Estimates, from a fitted model

Columns: ML-estimated electron effective mass [m₀]; ML-estimated enthalpy of formation [eV/atom]
KCd2I5 = 0.365, -0.92
Cd2Si = 0.155, 0.02
Sr2MgGaAs3 = 0.333, -1.00
Cs2Bi12Se19 = 0.187, -0.42
Sr5P3 = 0.365, -1.14
CsNaZn5As4 = 0.237, -0.42
Li3PrP2 = 0.355, -1.13
NbAgGeO5 = 1.00, -2.00
Al2Fe2.84Co0.16Si3 [P-1] = 2.30, -0.39
InGaZn1.92Ni0.08O5 = 0.244, -1.97
Ag2GeO3 = 0.459, -1.01
Si0.98Sn0.02 = 0.312, -0.04
SrMg2P2 = 0.437, -1.13
RbScSe2 [R-3m] = 0.75, -1.83
Cs2SiSe3 [C2/m] = 1.18, -1.22
InAlSb2 = 0.070, -0.21
BiSeCl = 0.382, -0.67
Cd0.7Mn0.75In1.1Sn0.45O4 = 0.248, -1.83